Approximate values from a learned model.

Calculations on Cu2Mg2Ba3As4 in P-3m1 with ML-r²SCAN (remark: without LO-TO splitting) yield an ω_max(Γ) of 272 cm⁻¹.
Calculations on a neutral Sn vacancy in LiSn in Cmcm (Sn-rich) with ML-r²SCAN yield a formation energy of 0.78 eV.
Calculations on HfGe2 on CdZnTe2(001) with ML-r²SCAN yield a specific interfacial energy of 0.31 J m⁻².
Calculations on monolayer h-BN on Ir(100) with ML-r2SCAN+rVV10 yield a work of adhesion W_adh for rigid separation of 0.50 J m⁻².
With ML-r2SCAN+rVV10, we obtain for C5H15At2NPW in P-1 a G of 5.0 GPa.
Calculations on Sn4Ca in P-3 with ML-r²SCAN yield a G of 17.2 GPa.
Calculations on glassy (SrO)0.883(Al2O3)0.117 with ML-r2SCAN+rVV10 (remark: a learned potential made the glass) yield a Young's modulus of 60 GPa.
With ML-r2SCAN+rVV10, we obtain for SrNa2I2Br2 in C2/m an effective mass of holes of 1.93 m_e.
Calculations on the Cu3Au(111)/monoclinic tungsten trioxide-structured WO3(001) interface with ML-r2SCAN+rVV10 with HSE06 band edges yield a φBn of 0.27 eV.
Calculations on the H_i defect in Ca3SiO5 in P6_3mc with an ML model of the study of a defect (r2SCAN, against HSE06's band edges, with one trapped carrier's self-interaction removed) (remark: further charges may be stable) yield an E_form (mid-gap Fermi level, growth conditions favoring the defect) of 0.81 eV.
Calculations on melt-quenched amorphous Fe87Si6P7 with ML-r²SCAN (remark: a learned potential made the glass; the modulus is about 15% above a fully relaxed glass's) yield a Young's modulus of 148 GPa.
With ML-r2SCAN+rVV10, we obtain for the (210) surface of (NH4)2PaF7 in P21/c a surface energy σ of 0.35 J m⁻².
With ML-r2SCAN+rVV10, we obtain for Pm-3m SrTiO3(100) on top of I4_1/amd ZrSiO4(100) (remark: this method failed a lab check) a work of separation of 1.29 J m⁻².
With ML-r2SCAN+rVV10, we obtain for an YLa4ON4(10-17) slab in R-3m a surface energy σ of 1.13 J m⁻².
With an ML model of the study of adsorption in HSE06+D4 (starting from r2SCAN+rVV10's structures), we obtain for a Pd2La5As(101) slab in I4/mcm an O adsorption energy (HSE06+D4) of -3.45 eV.
With ML-r2SCAN+rVV10, we obtain for Cd(0001) on GaN(11−20) (wurtzite structure) (remark: this method failed a lab check) a work of separation of 0.96 J m⁻².
With ML-HSE06, we obtain for CaRu2AsGa in I4mm an estimated energy band gap of 0.00 eV.
With ML-r2SCAN+U, we obtain for GaNiF5 in Immm a bulk modulus B0 of 111 GPa.
With ML-r²SCAN, we obtain for LiV2Cr3O9 in R-3 an estimated energy band gap of 0.46 eV.
With ML-r2SCAN+rVV10 with HSE06 band edges, we obtain for a R-3m RbTbSe2(0001)/P-3m1 SrMg2Bi2(10-11) stack (remark: 4f levels left out) a valence band offset (film relative to the substrate) of 0.41 eV.
Calculations on Pm-3m ThTe(110) on top of Pmc2_1 AlGaN2(100) [wurtzite (11-20)] with ML-r2SCAN+rVV10 (remark: this method failed a lab check) yield a work of separation of 1.83 J m⁻².
Calculations on Al2Ge2O7 in P2_1/c with ML-HSE06 yield an estimated energy band gap of 5.54 eV.
Calculations on the crystalline PtTa/ZrO2 interface, interfacial oxygen 7 nm⁻² with ML-r²SCAN (remark: a learned potential made the glass) yield a work of adhesion Wad for rigid separation of 3.35 J m⁻².
Calculations on glassy Ge16As15Se69 with ML-r2SCAN+D3 (remark: a learned potential made the glass) yield an estimated band gap excluding tail states of 1.78 eV.
Calculations on C18H38Br4Te7 in C2 with ML-r2SCAN+rVV10 yield a conduction-band effective mass of 2.08 m_e.
With ML-r²SCAN, we obtain for the amorphous SiO2/HfO2 interface modified by an oxide layer of 50 at.% Nb and 50 at.% Po on a cation basis (remark: a learned potential made the glass; this method failed a lab check; the HfO2 is largely crystalline) a shift in threshold voltage of -0.784 V.
With ML-r²SCAN, we obtain for a Tm6Ca3Li4Si4O22(011) slab in Pmm2 (from the bulk band edges) (remark: 4f levels left out) an E_vac − E_VBM of 6.14 eV.
Calculations on the Ge–Hg0.125Zn0.875Se heterointerface grown on Si0.0625Ge0.9375(001) with ML-HSE06+SOC (remark: this method failed a lab check) yield a conduction band offset (second layer relative to the first layer) of -0.12 eV.
With ML-r2SCAN+rVV10, we obtain for P4_2/mnm RuO2(110) on top of Pnma LaLuO3(001) (remark: this method failed a lab check) a work of separation of 2.41 J m⁻².
Calculations on the (001) surface of K2CdO2 in Pbcn (from the bulk band edges) with ML-r²SCAN yield an E_vac − E_VBM of 3.26 eV.
Calculations on the H_i defect in TiZrO4 in P2/c with ML-DD-RSH-CAM (remark: further charges may be stable) yield an E(0/1−) - E_VBM of 5.02 eV.
Calculations on V2Mg2BaO8 in I4_1/acd with ML-r2SCANh yield an estimated energy band gap of 4.88 eV.